Rough figures, taken from calculations and perturbed at random

* θ-Al2O3 (C2/m), Hf on Al's site next to a vacancy of Al: approximate HSE06 (-/0) acceptor level above the valence band 1.46 eV
* 4H-silicon carbide, Mg-on-Si substitution next to a vacant Si site (Mg_Si–Va_Si): approximate HSE06 (remark: Mg_Si–v_Si(+2) can rearrange into a lower defect; Mg_Si–v_Si can rearrange into a lower defect; at or just beyond a band edge in HSE06) (+/2+) double donor level above the valence band 0.4 eV
* beta-gallium(III) oxide (C2/m), Al-on-Ga substitution next to a N-on-O substitution (Al_Ga–N_O): approximate HSE06 (remark: Al_Ga–N_O(+3) has rearranged away from the named sites) (+/3+) transition level above the valence band 0.86 eV
* C (Fd-3m), N on C's site next to Sn on C's site: approximate HSE06 (-/0) acceptor level above the valence band 3.29 eV
* monoclinic hafnia (P2_1/c), S-on-O substitution next to a Sr-on-Hf substitution (S_O–Sr_Hf): approximate HSE06 (remark: S_O–Sr_Hf(+4) may not be converged) (2+/4+) transition level above the valence band 1.6 eV
* 2H-aluminum nitride, Sc-on-Al substitution next to a vacant Al site (Sc_Al–Va_Al): approximate HSE06 (remark: Sc_Al–v_Al can rearrange into a lower defect) (2-/-) double acceptor level above the valence band 2.28 eV
* α-quartz SiO2 (P3221), vacancy of O next to a vacancy of Si: approximate HSE06 (remark: v_O–v_Si(-2) may not be converged; v_O–v_Si(-4) may not be converged) (4-/2-) transition level above the valence band 7.77 eV
* monoclinic zirconium dioxide, C-on-O substitution next to a Sc-on-Zr substitution (C_O–Sc_Zr): approximate HSE06 (3-/+) transition level above the valence band 4.21 eV
* h-boron nitride (P6_3/mmc), O-on-N substitution next to H at an interstitial site (O_N–H_i): approximate HSE06 (0/+) donor level above the valence band 0.92 eV
* zinc-blende gallium antimonide, Be-on-Ga substitution next to a vacant Ga site (Be_Ga–Va_Ga): approximate HSE06 (3-/2-) triple acceptor level above the valence band 1.14 eV
* rhombohedral LAO, Hf-on-Al substitution next to a Mg-on-Al substitution (Hf_Al–Mg_Al): approximate HSE06 (+/2+) double donor level above the valence band 0.04 eV
* HfSiO4 (I41/amd), Al on Si's site next to Y on Hf's site: approximate HSE06 (2-/-) double acceptor level above the valence band 1.15 eV
* zinc-blende ZnSe, Li-on-Zn substitution next to a vacant Se site (Li_Zn–Va_Se): approximate HSE06 (-/+) transition level above the valence band 1.44 eV
* c-silicon, substitutional Sb atom next to a Si self-interstitial (Sb_Si–Si_i): approximate HSE06 (2+/3+) triple donor level above the valence band 0.71 eV